Surrogate-model predictions

Formula  Symmetry  Case  Method  Result
silicon  -  As_Si-Fe_i complex  ML-HSE06  binding energy associated with As_Si(+1) + Fe_i(0) → As_Si–Fe_i(+1) -0.01 eV
4H-SiC  -  Al occupying one Si site as a nearest neighbour of Al at a site normally held by Si  estimated HSE06  charge-conserving binding energy for Al_Si(0) + Al_Si(0) → Al_Si–Al_Si(0) 0.23 eV
beta-Ga2O3  -  Ca_Ga-Se_O pair  surrogate HSE06  pair binding energy at total charge -1 -0.15 eV
α-Al2O3  R-3c  single Sn atom replacing Al paired with the W_Al substitutional defect at nearest-neighbour distance  ML-HSE06  neutral-state association energy 0.86 eV
rutile SnO2  P42/mnm  1NN complex of Si occupying one Sn site with the Sb_Sn substitutional defect  surrogate HSE06  neutral complex dissociation energy 0.11 eV
HfZrO4  Pc  In_Hf substitution next to a Hf vacancy, an ordered alloy  estimated HSE06  neutral binding energy 0.82 eV
beta-Si3N4  P63/m  Sn replacing a Si atom beside Ge at a Si site  ML-HSE06  fixed-charge binding energy (q = -2) 0.07 eV
wurtzite AlN  -  nearest-neighbor pair of a K atom occupying an Al site and a Hf_Al substitution  ML-estimated HSE06  fixed-charge binding energy (q = 0) 0.82 eV
anatase TiO2  -  La on Ti's site next to N on O's site  surrogate HSE06  pair binding energy (La_Ti(-1) + N_O(+5) → La_Ti–N_O(+4)) 0.59 eV
α-quartz SiO2  -  Be on Si's site next to interstitial O  estimated HSE06  E_B (neutral) 2.77 eV
bixbyite In2O3  Ia-3  Ca on In's site next to Ge on In's site  ML-estimated HSE06  energy released by the reaction Ca_In(-1) + Ge_In(+1) → Ca_In–Ge_In(0) 0.55 eV
cuprite Cu2O  -  Y replacing a Cu atom beside substitutional Ca on the Cu sublattice  surrogate HSE06  binding energy associated with Ca_Cu(+1) + Y_Cu(0) → Ca_Cu–Y_Cu(+1) 0.51 eV
α-quartz GeO2  P3121  carbon substituting for oxygen next to substitutional lithium on the germanium sublattice  ML-estimated HSE06  complex binding energy for total charge 0 5.6 eV
SiGe, ordered as zinc blende (the real alloy is random)  -  O_i defect paired with an interstitial Mn atom at nearest-neighbour distance  surrogate HSE06  energy released by the reaction Mn_i(+1) + O_i(0) → Mn_i–O_i(+1) 0.62 eV
monoclinic ZrO2  P21/c  substitutional Mn on the Zr site next to the Se-on-O substitution  ML-predicted HSE06  pair binding energy for a Fermi level at the conduction band's bottom 0.75 eV
rhombohedral LaAlO3  -  Cd substituting for Al next to Si substituting for Al  estimated HSE06  complex binding energy for total charge +1 0.23 eV
fluorite CaF2  -  V_Ca defect and a single O atom replacing F side by side  estimated HSE06  charge-conserving binding energy for O_F(+1) + v_Ca(-2) → O_F–v_Ca(-1) 1.94 eV
wurtzite GaN  -  first-neighbour pair formed by substitutional Te on the N site and F on the N sublattice  surrogate HSE06  pair binding energy (F_N(0) + Te_N(+1) → F_N–Te_N(+1)) 1 eV
2H-WS2  P63/mmc  single Mg atom replacing W directly beside Ga substituting for S  estimated HSE06  binding energy (positive if they attract) (Ga_S(0) + Mg_W(-2) → Ga_S–Mg_W(-2)) 1.14 eV
monoclinic HfO2  P21/c  Be on Hf's site next to Zr on Hf's site  estimated HSE06  binding energy (positive if they attract) (between neutral defects) 0.14 eV
rock-salt MgO  -  La occupying one Mg site as a nearest neighbour of an empty Mg lattice site  ML-predicted HSE06  binding energy (positive if they attract) (between neutral defects) 6.75 eV
zinc-blende GaAs  -  H_i defect and Be at a site normally held by Ga side by side  surrogate HSE06  binding energy, neutral complex from neutral partners 2.09 eV
cubic BN  -  complex of Hf on the B site and a P_N substitution  ML-estimated HSE06  binding energy (positive if they attract) (Hf_B(-1) + P_N(0) → Hf_B–P_N(-1)) 0.57 eV
cubic Sc2O3  -  nearest-neighbour pair of Zr occupying one Sc site and In at a site normally held by Sc  ML-estimated HSE06  binding energy associated with In_Sc(0) + Zr_Sc(+1) → In_Sc–Zr_Sc(+1) 0.05 eV